According to ML-r2SCAN, a neutral missing As atom in Zn₂Ca₂Ba₂B₃As₄N₃ (space group P321) (As-rich) has a formation energy of 3.81 eV.
At the ML-r2SCAN level, a neutral missing N atom in SnSrN₂ (space group R-3m) (N-rich) shows a formation energy of 1.78 eV.
According to ML-r2SCAN, a neutral missing N atom in BeP₂N₄ (beryllium phosphorus nitride) (space group Cm) (N-rich) has a formation energy of 3.43 eV.
At the ML-r²SCAN+rVV10 level, a neutral missing P atom in Sr₂P₂Se₆ (space group P2₁/c) (P-rich) shows a formation energy of 2.76 eV.